ML-r²SCAN gives glassy Ta0.39Ti0.33W0.2Zr0.08O2.4 (remark: a learned potential made the glass) a static relative permittivity of 19.5.

ML-r²SCAN+rVV10 gives a film of W (110) on Li3PO4 (110) (lithiophosphate structure) (remark: this method failed a lab check) an interface separation energy of 0.64 J m-2.

ML-r²SCAN predicts that CsIn10As3Pd2Se5 (Cmmm) has a G of 18.7 GPa.

ML-DD-RSH-CAM with spin-orbit coupling gives B2 Ga1 In1 Te6 (#1) a predicted electronic band gap of 1.35 eV.

ML-HSE06 + SOC gives In0.4375Ga0.5625As/AlAs0.3125P0.6875 on GaP(001) (remark: this method failed a lab check) a valence band discontinuity ΔEv (positive if higher in In0.4375Ga0.5625As) of 1.20 eV.

ML-r²SCAN predicts that the (100) face of Hf1 Nb1 O4 (#109) has a surface energy of 0.96 J m-2.

ML-r²SCAN gives Ag2 S4 Ti1 Tl2 (#12) a mh* of 0.75 m_e.

ML-r²SCAN on a learned potential's paths gives indium vacancy migration in Cu3 In2 Sc1 (#8) (path: the easiest) a migration energy barrier of 0.54 eV.

ML-r²SCAN with HSE06 band edges gives beryllium at the tantalum position in S3 Ta1 Tl1 (#62) (remark: further charges may be stable) an ε(0/1−) − Ev of 0.19 eV.

an ML model of a learned potential gives amorphous Ge85Al15 oxide a density of 3.12 g cm⁻³.

ML-r²SCAN gives Cu3Hf2Nb2O12 (C2/m) a compression modulus of 216 GPa.

ML-r²SCAN gives Ba2 Ge1 In2 O11 Te2 (#36) a CBM effective mass of 1.01 m_e.

ML-r²SCAN+U+rVV10 gives the (110) surface of SiO(NO3)2 (Cmc21) a surface energy of 0.11 J m-2.

ML-r²SCAN+rVV10 predicts that glassy Ta0.53Zr0.25Al0.22O2.16 (remark: a learned potential made the glass) has a density of 6.48 g cm⁻³.

ML-HSE06 gives the (113) surface of CsCa23Zr3TaO32 (Fmm2) (from the bulk band edges) an ionization potential (IP) of 5.29 eV.

ML-r²SCAN+rVV10 on a learned potential's paths gives migration of the lead interstitial in Pb1 S1 (#225) (ion charge: 2, path: the easiest) a migration energy barrier of 0.74 eV.